Rough figures, taken from calculations and perturbed at random

crystal & system & theory & remark & result \\
\hline
GaP & vacancy–zinc complex (VGa–ZnGa) & approximate HSE06 & Zn_Ga–v_Ga can rearrange into a lower defect & (3-/4-) thermodynamic transition level below the conduction band edge 0.45 eV \\
corundum (Al₂O₃) & yttrium–carbon complex (YAl–CO) & approximate HSE06 & - & (+/0) thermodynamic transition level below the conduction band edge 5.55 eV \\
Si & fluorine–gold complex (Fᵢ–Au_Si) & approximate HSE06 & - & (2+/+) thermodynamic transition level below the conduction band edge 1.21 eV \\
rutile SnO₂ & zinc–aluminum complex (ZnSn–AlSn) & approximate HSE06 & the host may rearrange around Al_Sn–Zn_Sn(0); the host may rearrange around Al_Sn–Zn_Sn(-1) & (0/-) thermodynamic transition level below the conduction band edge 2.2 eV \\